Surrogate-model predictions

Hf0.5Zr0.5O2 in hafnia's polar orthorhombic form, with Hf and Zr in alternate (001) planes, nearest-neighbour configuration of a single Ca atom replacing Zr and substitutional P on the Hf site by ML-estimated HSE06 (remark: shallow levels aren't counted) → transition level above valence band (-1/-3) 4.6 eV
wurtzite ZnO, Te_O-Te_O complex by estimated HSE06 (remark: shallow levels aren't counted) → (+1/0) level measured from the valence band maximum 0.93 eV
bixbyite In2O3 (space group Ia-3), Mg substituting for In in the first coordination shell of K substituting for In by ML-estimated HSE06 (remark: shallow levels aren't counted) → transition level above valence band (0/-1) 1.12 eV
wurtzite AlN, N_i interstitial beside Mo substituting for Al by ML-estimated HSE06 (remark: shallow levels aren't counted) → ε(+1/0) above the valence band maximum 2.33 eV
β-Ga2O3, Mo substituting for Ga and one Mo atom in place of a host Ga atom side by side by ML-predicted HSE06 (remark: shallow levels aren't counted) → energy of the +3/+2 transition above the valence band top 1.71 eV
4H-SiC, interstitial O atom and Al occupying one C site side by side by ML-HSE06 (remark: shallow levels aren't counted) → transition level for 0/-1 relative to the VBM 2.02 eV
rock salt MgO, Cu interstitial complexed with the vanadium interstitial by ML-hybrid DFT (HSE06) (remark: shallow levels aren't counted) → transition level above valence band (0/-1) 6.02 eV
β-Si3N4, Ge_Si substitution next to Zr substituting for Si by estimated HSE06 (remark: shallow levels aren't counted) → 0/-2 level relative to the VBM 4.39 eV
monoclinic HfO2 (space group P21/c), nearest-neighbour pair of one Mn atom in an interstitial position and the Li interstitial by estimated HSE06 (remark: shallow levels aren't counted) → +4/+3 charge-state transition energy above the VBM 1.84 eV
monoclinic ZrO2, Nb on the Zr site paired with Ti on the Zr site by surrogate HSE06 (remark: shallow levels aren't counted) → ε(+2/+1) − E_V 0.23 eV
BN (space group F-43m), complex of Si on the B site and a Ni atom at an interstitial site by ML-estimated HSE06 (remark: shallow levels aren't counted) → +2/+1 ionization level above the VBM 1.98 eV
sinoite (Si2N2O), V_N defect as a nearest neighbour of Ge on the Si sublattice by surrogate HSE06 (remark: shallow levels aren't counted) → ε(-2/-3) referenced to the valence band edge 6.05 eV
alpha-Al2O3 (space group R-3c), Cu_Al-Cu_i pair by ML-HSE06 (remark: shallow levels aren't counted) → -1/-3 level, VBM-referenced 7.94 eV
bulk 2H-WS2, B_W-Ga_W pair by ML-predicted HSE06 (remark: shallow levels aren't counted) → ε(-1/-2) referenced to the valence band edge 0.59 eV
wurtzite GaN, Al-on-Ga substitution and W at a site normally held by Ga side by side by ML-predicted HSE06 (remark: shallow levels aren't counted) → ε(+1/0) − E_V 2.9 eV
zinc-blende ZnTe, Mg on Zn's site next to a vacancy of Zn by surrogate HSE06 (remark: shallow levels aren't counted) → -1/-2 charge-state transition energy above the VBM 0.53 eV
diamond cubic Si, S_Si-Li_i pair by ML-predicted HSE06 (remark: shallow levels aren't counted) → +1/0 thermodynamic level (from VBM) 1.05 eV
rutile GeO2 (space group P42/mnm), Be on Ge's site next to F on O's site by ML-estimated HSE06 (remark: shallow levels aren't counted) → transition level above valence band (+1/0) 0.5 eV